# ML estimates for known or invented materials

Calculations on crystalline MoW on amorphous Al2O3 with 2 O/nm² between them with ML-DFT-r2SCAN (remark: a learned potential made the glass; this method failed a lab check) yield a Φ_m,eff of 4.32 eV.

With ML-DFT-r2SCAN, we obtain for crystalline RuNiN2/ZrO2 (remark: a learned potential made the glass; this method failed a lab check) a Φ_m,eff of 4.33 eV.